Surrogate-model predictions for known or invented materials.

When orthorhombic BiF3KO3 (Fmm2) is calculated with ML-r2SCAN+rVV10, the ΔE_f is -1.7 eV atom⁻¹.
We ran ML-r2SCAN on NaHgPO4 (Cmcm) and found that its bulk modulus B is 80 GPa.
We ran ML-r2SCAN on orthorhombic AcAlN2 (P212121) and found that its electronic part of the relative permittivity (ε_el) is 6.3.
We ran ML-HSE06+SOC on the GaP–Al0.1875Ga0.8125As heterointerface (substrate: GaAs0.1875P0.8125(001)) (remark: this method failed a lab check) and found that its hole barrier from GaP into Al0.1875Ga0.8125As is -0.5 eV.
When the hexagonal CHf5Sn3 (10-12) surface (P63/mcm) is calculated with ML-r2SCAN+rVV10, the work function Φ is 4.0 eV.
We ran ML-r2SCAN on the orthorhombic BaHf2O7SSr3 (010) surface (Cmmm) and found that its E_surf is 0.7 J m-2.
We ran ML-DD-RSH-CAM on the Gd self-interstitial (Gd_i) in monoclinic Gd2Mo2O10Zn3 (C2/m) (remark: further charges may be stable) and found that its transition level ε(+/0) measured from the VBM is 2.4 eV.
We ran ML-r2SCAN+U on cubic Ag3Mn4O12Sr (Im-3) and found that its bulk modulus B is 196 GPa.
We ran ML-HSE06 on N on S's site in SrAgSF (P4/nmm) (remark: further charges may be stable) and found that its transition level ε(0/-) measured from the VBM is 1.3 eV.
When the Y3Fe–amorphous SiO2 interface is calculated with ML-r2SCAN (remark: a learned potential made the glass; this method failed a lab check), the effective work function is 3.2 eV.
When LaScO3(010) (orthorhombic perovskite structure) with an Os(0001) overlayer is calculated with ML-r2SCAN+rVV10 (remark: this method failed a lab check), the W_sep is 1.4 J m-2.
We ran ML-HSE06 on tetragonal BeO7Si2Sr2 (P-421m) and found that its estimated band gap is 6.8 eV.
When the rhombohedral Mo2NRe2 (01-15) surface (R-3m) is calculated with ML-BEEF-vdW, on RPBE's structures, the energy of adsorption E_ad of hydrogen at the BEEF-vdW level is -0.8 eV.
We ran ML-r2SCAN on Ba3Ir2O9 (R-3m) and found that its elastic shear modulus is 38 GPa.
We ran ML-r2SCAN+rVV10 on LiCl(100) [Fm-3m] on a Ba2SnO4(001) [I4/mmm] substrate (remark: this method failed a lab check) and found that its W_sep is 0.6 J m-2.
We ran ML-HSE06 with spin-orbit coupling on cubic CrSSb (P213) and found that its estimated band gap is 1.1 eV.
When Sr4Ca4MgCd3P8 (P1) is calculated with ML-r2SCAN (remark: without LO-TO splitting), the maximum zone-center phonon frequency (no LO-TO splitting) is 321 1/cm.
When CsK2PrTe3 (C2/m) is calculated with ML-HSEsol, the electronic part of the relative permittivity (ε_el) is 4.4.
When RhTi on amorphous Al2O3 with 4.5 O/nm² between them is calculated with ML-r2SCAN (remark: a learned potential made the glass), the work per unit area to separate the interface without relaxation is 3.0 J m-2.
We ran ML-HSE06+SOC on In0.375Al0.4375Ga0.1875As/Hg0.3125Zn0.6875Se0.125Te0.875 on AlAs(001) (remark: this method failed a lab check) and found that its electron barrier from In0.375Al0.4375Ga0.1875As into Hg0.3125Zn0.6875Se0.125Te0.875 is 0.0 eV.
When the cubic Ir2NZr4 (311) surface (Fd-3m) is calculated with ML-r2SCAN, the work function Φ is 3.4 eV.
We ran ML-r2SCAN+rVV10 on rhombohedral AlCdSbSe (R3m) and found that its Tr(κ_L)/3 of the isotopically pure material at 300 K (BTE, r2SCAN functional) is 9 W/(m·K).
We ran ML-r2SCAN with HSE06's shift on amorphous Fe75Sc25 oxide (remark: a learned potential made the glass; this method failed a lab check) and found that its estimated Tauc optical gap is 4.0 eV.
We ran ML-r2SCAN on orthorhombic SbSc4 (Imma) and found that its Drude plasma frequency is 1.8 eV.
We ran ML-r2SCAN+U on monoclinic CoF6NaNi (C2/c) (remark: without LO-TO splitting) and found that its maximum zone-center phonon frequency (no LO-TO splitting) is 531 1/cm.
We ran ML-r2SCAN on melt-quenched amorphous SiKOx (Si:K = 68:32) (remark: a learned potential made the glass) and found that its static relative permittivity is 5.6.
When Tm incorporated on the Nd sublattice (TmNd) in hexagonal NdTaO4 (neodymium tantalate) (P6222) is calculated with ML-HSE06 (remark: further charges may be stable; 4f levels left out), the transition level ε(+/0) measured from the VBM is 0.7 eV.
When NbO(110) (niobium monoxide structure) with a CuZn(110) overlayer is calculated with ML-r2SCAN+rVV10 (remark: this method failed a lab check), the W_sep is 2.6 J m-2.
When the tetragonal AgBTe2 (110) surface (I-42d) is calculated with ML-r2SCAN+rVV10, the ionisation energy is 5.2 eV.
When trigonal Pr2O2Se (praseodymium oxyselenide) (P-3m1) is calculated with ML-r2SCAN (remark: without LO-TO splitting), the maximum zone-center phonon frequency (no LO-TO splitting) is 411 1/cm.
We ran ML-r2SCAN on tetragonal Ga9Ir2Sr3 (P4/n) and found that its Drude plasma frequency is 2.7 eV.
When Mo on Sb's site in DyPtSb (F-43m) is calculated with ML-HSE06 (remark: further charges may be stable; 4f levels left out), the transition level ε(0/-) measured from the VBM is 0.3 eV.